Estimates for ideal, clean interfaces

| Formula | Theory | Remark | Work of separation [J/m²] |
|---|---|---|---|
| rhombohedral KPrO₂(0001) with a rhombohedral MgPSe₃(0001) overlayer | surrogate r2SCAN+rVV10 | - | 0.3 |
| F-43m AlSb(100) on P4/nmm SrTiN2(001) | surrogate r2SCAN+rVV10 | - | 0.7 |
| Fm-3m Au(100) on P63/mmc PdTe(10-10) | surrogate r2SCAN+rVV10 | - | 1.4 |
| hexagonal NbAu₂(10-11) with a L12 NbRh₃(110) overlayer | surrogate r2SCAN+rVV10 | - | 4 |
| InSe(0001) (P6₃/mmc) with a D0a TaNi₃(010) overlayer | surrogate r2SCAN+rVV10 | this method failed a lab check: work of separation | 1.5 |
| TiAl(101) on Y2SiO5(001) (X2 oxyorthosilicate structure) | surrogate r2SCAN+rVV10 | this method failed a lab check: a work of adhesion's change between two substrates | 1.2 |
| Pm-3m MgPd(100) on P21 HfZrO4(001) [ferroelectric hafnia (100)] | surrogate r2SCAN+rVV10 | this method failed a lab check: work of separation | 1.5 |
| hexagonal BaAg₅(11-21) with a body-centered tetragonal In(001) overlayer | surrogate r2SCAN+rVV10 | - | 1.5 |
| Ni(111)/Ta-terminated Ta₂AlC(0001) interface | surrogate r2SCAN+rVV10 | this method has passed no lab check, and failed one on pairs that react | 5.4 |
| orthorhombic K₂Se₃(110) with a trigonal Ni₂In₃(0001) overlayer | surrogate r2SCAN+rVV10 | this method failed a lab check: work of separation | 1.3 |
| fcc Pt(110) with a monoclinic Pt₃Si(11-1) overlayer | surrogate r2SCAN+rVV10 | - | 3.8 |
| L10 NbIr(110) with a cubic V₃Sn(100) overlayer | surrogate r2SCAN+rVV10 | - | 4.6 |
| α-Pa(110) with a CaCu5-type YCo₅(0001) overlayer | surrogate r2SCAN+rVV10 | - | 5 |
| rock-salt SrPo(100) with a cubic Mo₃Si(100) overlayer | surrogate r2SCAN+rVV10 | this method failed a lab check: work of separation | 1.7 |
| tetragonal Zr₂Si(211) with a rock-salt TbAs(100) overlayer | surrogate r2SCAN+rVV10 | - | 1.9 |
| α-V₂C(010) with a rhombohedral PtTe(0001) overlayer | surrogate r2SCAN+rVV10 | - | 2 |
| hexagonal NbN(10-11) with a tetragonal TiAl₃(101) overlayer | surrogate r2SCAN+rVV10 | - | 3.2 |
| pyrite-type PdSb₂(100) with a tetragonal Hf₂Si(001) overlayer | surrogate r2SCAN+rVV10 | - | 3.5 |
| Pb(001)/MoO₃(100) interface | surrogate r2SCAN+rVV10 | this method failed a lab check: a work of adhesion's change between two substrates | 0.6 |
| cubic SrZrO₃(110) with a β-ThCl₄(101) overlayer | surrogate r2SCAN+rVV10 | - | 1.2 |
| TiSi₂(010) (Cmcm) with an orthorhombic Pd₇Se₄(010) overlayer | surrogate r2SCAN+rVV10 | - | 3.4 |
| fluorite-type PtIn₂(111) with a fcc Ac(111) overlayer | surrogate r2SCAN+rVV10 | - | 1.9 |
| P4/mbm Mo3B2(201) on R-3m KErS2(10-14) | surrogate r2SCAN+rVV10 | this method failed a lab check: work of separation | 1.4 |
| C2/c Cu6Sn5(100) on P-3m1 ZrTe2(0001) | surrogate r2SCAN+rVV10 | - | 0.5 |